We used a machine-learned model to estimate what the named method would give for every value below; these are not calculations or measurements. Some random noise has been added.

This section concerns an extra molybdenum atom between lattice sites held at a vacancy with one Te on neighbouring lattice sites in diamond cubic Si (Fd-3m) (remark: all defects neutral), whose incremental interstitial binding energy in surrogate HSE is 3.32 eV.
The value we adopt for the surrogate r²SCAN bulk-to-interface segregation energy of the copper interstitial sitting between the ScNi (relaxed from COD 1523178) film and the Si(001) surface (remark: an idealized interface) is about -2.91 eV.
The predicted binding energy (positive if they attract) (between neutral defects) for niobium substituting for tungsten complexed with hydrogen substituting for sulfur in 2H-WS2, using surrogate HSE, is 0.72 eV.
Surrogate r²SCAN puts the interface segregation energy (referenced to the dopant inside the semiconductor, negative if the best interface site attracts it) for a single nitrogen interstitial at an interface site in the ZrGe/Si(001) stack (remark: an idealized interface) at about -2.10 eV.
The surrogate HSE prediction for the trapping energy (energy released when the neutral cluster binds one more neutral interstitial) of an interstitial oxygen atom held at a single Zn2V defect in diamond-cubic germanium (Fd-3m) is about 2.4 eV.
[surrogate HSE] The binding energy (positive if they attract) (between neutral defects) for a vacancy of Ge next to interstitial Cr in zinc-blende SiGe (F-43m, an ordered alloy) is 2.71 eV.
This section concerns interstitial platinum in the interfacial region of Al0.6Nd0.4O1.5/Si(001) (remark: an idealized interface; a learned potential made the glass), whose solute segregation energy (energy with the dopant at its preferred interface site less that with it in the semiconductor) in surrogate r²SCAN is -0.6 eV.
